compound  space group  method  remark  result
tetragonal NbPd3(001) on tetragonal TlInSe2(110)  -  ML-r²SCAN+rVV10 with HSE06 band edges  this method failed a lab check  electron barrier -0.08 eV
HfGeO4  P2/c  ML-r2SCAN  -  electronic permittivity 4.33
orthorhombic Ca2NbN3  Cmce  ML-r2SCAN  -  electron effective mass 0.73 electron masses
Si0.625Ge0.34375Sn0.03125/Ge0.90625Sn0.09375 interface on Ge(001)  -  ML-HSE06 + spin-orbit coupling  this method failed a lab check  electron barrier from the first layer into the second 0.36 eV
rhombohedral Ti14Co4Ni3  R-3m  ML-r2SCAN  -  formation energy -0.22 eV per atom
(110)-oriented cubic CoAs surface  F-43m  an ML model of the study of adsorption in HSE06+D4 (starting from r²SCAN's structures)  -  adsorption energy of CO by HSE06+D4 -1.49 eV
rhombohedral OsRuMg4  R-3  ML-r2SCAN  -  predicted band gap 0.00 eV
a-Ca0.52Si0.48O0.621N0.573  -  ML-r²SCAN+rVV10  a learned potential made the glass  Young's modulus 104 GPa